Properties predicted by machine learning (not calculations).

Task: estimate the ML-DFT-r2SCAN result for amorphous SiO2/HfO2 with a mixed-oxide dipole layer (50% Sc, 50% Yb) (remark: a learned potential made the glass; this method failed a lab check; the HfO2 is largely crystalline).
Answer: threshold voltage shift -0.18 V

Task: estimate the ML-DFT-r2SCAN result for amorphous SiO2/HfO2 with a mixed-oxide dipole layer (75% La, 25% Ca) (remark: a learned potential made the glass; this method failed a lab check; the HfO2 is largely crystalline).
Answer: threshold voltage shift -0.74 V

Q: What does ML-DFT-r2SCAN give for amorphous SiO2/HfO2 with a mixed-oxide dipole layer (50% Eu, 50% Ti, 3.6×10¹⁴ cations/cm²) (remark: a learned potential made the glass; this method failed a lab check; the HfO2 is largely crystalline)?
A: The threshold voltage shift is -0.22 V.

Q: What does ML-DFT-r2SCAN give for amorphous SiO2/HfO2 with a mixed-oxide dipole layer (50% Cs, 50% W) (remark: a learned potential made the glass; this method failed a lab check; the HfO2 is largely crystalline)?
A: The threshold voltage shift is -1.23 V.

Task: estimate the ML-DFT-r2SCAN result for amorphous SiO2/HfO2 with a mixed-oxide dipole layer (75% Bi, 25% V) (remark: a learned potential made the glass; this method failed a lab check; the HfO2 is largely crystalline).
Answer: threshold voltage shift -0.59 V

Q: What does ML-DFT-r2SCAN give for amorphous SiO2/HfO2 with a mixed-oxide dipole layer (75% Lu, 25% P) (remark: a learned potential made the glass; this method failed a lab check; the HfO2 is largely crystalline)?
A: The threshold voltage shift is -0.25 V.

Task: estimate the ML-DFT-r2SCAN result for amorphous SiO2/HfO2 with a mixed-oxide dipole layer (50% Y, 50% Pr) (remark: a learned potential made the glass; this method failed a lab check; the HfO2 is largely crystalline).
Answer: threshold voltage shift -0.52 V

Task: estimate the ML-DFT-r2SCAN result for amorphous SiO2/HfO2 with an oxide layer of 50% Ac and 50% Sc (remark: a learned potential made the glass; this method failed a lab check; the HfO2 is largely crystalline).
Answer: threshold voltage shift -0.41 V

Q: What does ML-DFT-r2SCAN give for amorphous SiO2/HfO2 with an oxide layer of 50% Gd and 50% Nb, at 10.9×10¹⁴ cations/cm² (remark: a learned potential made the glass; this method failed a lab check; the HfO2 is largely crystalline)?
A: The threshold voltage shift is -0.21 V.

Task: estimate the ML-DFT-r2SCAN result for amorphous SiO2/HfO2 with a mixed-oxide dipole layer (75% Gd, 25% Pm) (remark: a learned potential made the glass; this method failed a lab check; the HfO2 is largely crystalline).
Answer: threshold voltage shift -0.48 V

Q: What does ML-DFT-r2SCAN give for amorphous SiO2/HfO2 with a mixed-oxide dipole layer (50% Ag, 50% Be) (remark: a learned potential made the glass; this method failed a lab check; the HfO2 is largely crystalline)?
A: The threshold voltage shift is -0.62 V.

Q: What does ML-DFT-r2SCAN give for amorphous SiO2/HfO2 with a mixed-oxide dipole layer (50% B, 50% Sr, 10.9×10¹⁴ cations/cm²) (remark: a learned potential made the glass; this method failed a lab check; the HfO2 is largely crystalline)?
A: The threshold voltage shift is -0.78 V.